Approximate values from a learned model for known or invented materials:

Calculations on FeCo2Ni8 [C2/m] with ML-DFT (r2SCAN) yield a G-modulus of 101 GPa.
Calculations on melt-quenched amorphous Ti0.64Ge0.36ON0.67 with ML-hybrid DFT (HSE06) (remark: a learned potential made the glass) yield a predicted electronic gap counting tail states of 2.9 eV.
With ML-r²SCAN with HSE06 band edges, we obtain for Mg on In's site in AlIn4Co3O12 [Pnma] (in the growth that favours it most) (remark: further charges may be stable) a defect formation energy at mid-gap of 0.5 eV.
With ML-DFT (r2SCAN), we obtain for largely disordered Pb3Ir/a-SiO2 (remark: a learned potential made the glass) an unrelaxed W_ad of 0.1 J m⁻².